crystal, symmetry, functional, remark, result
triclinic Nb3In3SnMoO14, P-1, ML-r²SCAN+U, -, bulk modulus B0 104 GPa
"KTaO3/LaxY1−xGaO3 (x = 0.5) interface, strained to NdScO3 (001)", -, an ML model of a dielectric-dependent hybrid + SOC, this method failed a lab check, VBO (KTaO3 relative to La0.5Y0.5GaO3) 0.06 eV
tetragonal barium scandium gold germanide Ba2ScAu3Ge4, P-4m2, ML-r2SCAN meta-GGA, -, ωp 3.29 eV
"cubic MgAu(100)/orthorhombic AlGaN2(110) [wurtzite (10-10)] contact, lattice match 2", -, ML-r²SCAN+rVV10 with HSE06 band edges, this method failed a lab check, barrier height ΦBn 1.93 eV
Sn0.9Ta0.1O2.05–InGaAs2 interface, -, ML-r²SCAN with hybrid band edges, a learned potential made the glass; this method failed a lab check, electron tunneling barrier -0.12 eV
La0.6Al0.4O1.09N0.27–Ge interface, -, ML-r²SCAN with hybrid band edges, a learned potential made the glass; this method failed a lab check, electron tunneling barrier 2.28 eV
cubic Y-Al compound Y7Al(111), Fm-3m, ML-r2SCAN meta-GGA, -, surface energy 0.95 J m⁻²
monoclinic C12H10CdO5S(021), C2/c, ML-r²SCAN+rVV10, -, surface energy 0.24 J m⁻²
tetragonal Li-Ir-Al compound LiIr4Al3(001), I-42m, ML-RPBE, -, RPBE adsorption energy of H -0.77 eV
monoclinic Sc8GaSi3Ni24, Cm, ML-r2SCAN meta-GGA, -, modulus of elasticity in shear 71 GPa
Ce3InS, C2/m, ML-r2SCAN meta-GGA, -, modulus of elasticity in shear 26.5 GPa
glassy Si69Te31, -, ML-r2SCAN meta-GGA, a learned potential made the glass; the modulus is about 15% above a fully relaxed glass's, E 48.1 GPa